Values estimated by a neural network for possibly hypothetical materials:

We ran ML-r2SCAN+rVV10 on Ca3SiP4 in Pnma and found that its vibrational free energy at 100 K is 41.5 meV per atom.

We ran ML-r2SCAN+U on Mo3Ba2O8 in P63mc and found that its vibrational free energy at 100 K is 58.8 meV per atom.

When W2Rh3Nb2 in P6/mmm is calculated with ML-DFT-r2SCAN, the vibrational free energy at 100 K is 25.9 meV per atom.

When Sr5Sn2P6 in Pbam is calculated with ML-r2SCAN+rVV10, the vibrational free energy at 100 K is 27.1 meV per atom.

We ran ML-DFT-r2SCAN on Ag2Pd in Fm-3m and found that its vibrational free energy at 100 K is 14.9 meV per atom.

When Mg2GeO4 in I-42d is calculated with ML-DFT-r2SCAN, the vibrational free energy at 100 K is 75.2 meV per atom.

When SnZn2GeP4 in I-4 is calculated with ML-DFT-r2SCAN, the vibrational free energy at 100 K is 39.8 meV per atom.

When W2BiRbO8 in C2221 is calculated with ML-DFT-r2SCAN, the vibrational free energy at 100 K is 59.1 meV per atom.